Machine-learning estimates, not calculations

Formula	Theory	Remark	Work of separation [J m-2]
ThGe(100) [Fm-3m] grown on Pt(100) [Fm-3m]	surrogate r2SCAN+rVV10	-	4.33
P63/mmc AuSn(0001) on P63/mmc Ru(10-10)	surrogate r2SCAN+rVV10	-	3.39
Cu(111) [Fm-3m] grown on Hf<sub>5</sub>Si<sub>3</sub>(10-11) [P6<sub>3</sub>/mcm]	surrogate r2SCAN+rVV10	-	3.3
ZrNi<sub>3</sub>(10-10) [P6<sub>3</sub>/mmc] grown on CrB(021) [Cmcm]	surrogate r2SCAN+rVV10	-	5.47
Zr(0001) [P6<sub>3</sub>/mmc] grown on AlF<sub>3</sub>(0001) [R-3c]	surrogate r2SCAN+rVV10	this method failed a lab check: work of separation	1.63
Pd(001)/TiSi(210) interface	surrogate r2SCAN+rVV10	this method has passed no lab check, and failed one on pairs that react	4.21
P4/mmm FePt(100) on Pm-3m RbCaF3(110)	surrogate r2SCAN+rVV10	this method failed a lab check: work of separation	0.71
Ni<sub>3</sub>S<sub>2</sub>(10-11) [R32] grown on Mg<sub>3</sub>NF<sub>3</sub>(100) [Pm-3m]	surrogate r2SCAN+rVV10	this method failed a lab check: work of separation	1.43
Au(100) [Fm-3m] grown on Ge<sub>2</sub>As<sub>2</sub>Te<sub>5</sub>(0001) [P-3m1]	surrogate r2SCAN+rVV10	this method failed a lab check: work of separation	1.11
TaB(010) [Cmcm] grown on Cs<sub>2</sub>P<sub>3</sub>(001) [Fmmm]	surrogate r2SCAN+rVV10	this method failed a lab check: work of separation	0.68
Fm-3m Pt(100) on I41/amd YSi2(103)	surrogate r2SCAN+rVV10	-	4.97
Fm-3m Al(111) on Ibam SiSe2(100)	surrogate r2SCAN+rVV10	this method failed a lab check: work of separation	0.22
ScSb(100) [Fm-3m] grown on PdAs<sub>2</sub>(100) [Pa-3]	surrogate r2SCAN+rVV10	-	1.4
Os(0001)/Si-terminated Ti<sub>3</sub>SiC<sub>2</sub>(0001) interface	surrogate r2SCAN+rVV10	this method has passed no lab check, and failed one on pairs that react	4.63
C2/m CuAl(001) on Pm-3m LaCd(100)	surrogate r2SCAN+rVV10	-	2.82
Pd<sub>2</sub>B(010) [Pnnm] grown on NiSb<sub>2</sub>(010) [Pnnm]	surrogate r2SCAN+rVV10	-	1.77
P4/mmm Ba2Nb5O9(001) on P-3m1 Ta2C(01-11)	surrogate r2SCAN+rVV10	-	2.16
P63/mmc PdTe(0001) on Fm-3m Mg2Sn(111)	surrogate r2SCAN+rVV10	this method failed a lab check: work of separation	2.11
Hf(10-11) [P6<sub>3</sub>/mmc] grown on V<sub>3</sub>B<sub>2</sub>(100) [P4/mbm]	surrogate r2SCAN+rVV10	-	4.89
Y<sub>3</sub>TaO<sub>7</sub>(100) [C222<sub>1</sub>] grown on CdCN<sub>2</sub>(01-12) [R-3m]	surrogate r2SCAN+rVV10	-	0.9
PdAs<sub>2</sub>(100) [Pa-3] grown on NbAs(001) [I4<sub>1</sub>md]	surrogate r2SCAN+rVV10	-	3.26
Cu<sub>3</sub>Au(111)/Zr-terminated CaZrO<sub>3</sub>(010) interface	surrogate r2SCAN+rVV10	this method failed a lab check: a work of adhesion's change between two substrates	1.16
MoSi<sub>2</sub>(001) [I4/mmm] grown on TaTe<sub>2</sub>(20-1) [C2/m]	surrogate r2SCAN+rVV10	-	0.87
Cu<sub>2</sub>SnTe<sub>3</sub>(010) [Imm2] grown on YNi<sub>2</sub>(100) [Fd-3m]	surrogate r2SCAN+rVV10	-	2.55
Y<sub>2</sub>C<sub>3</sub>(100) [I-43d] grown on Al(110) [Fm-3m]	surrogate r2SCAN+rVV10	-	1.76
I41/amd MoB(001) on Cmcm SrSn(001)	surrogate r2SCAN+rVV10	-	1.79
PtSn(10-11) [P6<sub>3</sub>/mmc] grown on MnIr(110) [P4/mmm]	surrogate r2SCAN+rVV10	-	3.36
LaRh(010) [Cmcm] grown on Zr<sub>5</sub>Ge<sub>3</sub>(10-10) [P6<sub>3</sub>/mcm]	surrogate r2SCAN+rVV10	-	2.46
Al<sub>3</sub>Sc(111)/SnO(001) interface	surrogate r2SCAN+rVV10	this method failed a lab check: a work of adhesion's change between two substrates	0.75
HgIn(10-14) [R-3m] grown on YbHg(100) [Pm-3m]	surrogate r2SCAN+rVV10	-	2.19
Fd-3m LiZn(110) on Fm-3m ThSe(100)	surrogate r2SCAN+rVV10	-	1.02
TiAl<sub>3</sub>(001) [I4/mmm] grown on C(0001) [P6<sub>3</sub>/mmc]	surrogate r2SCAN+rVV10	-	0.7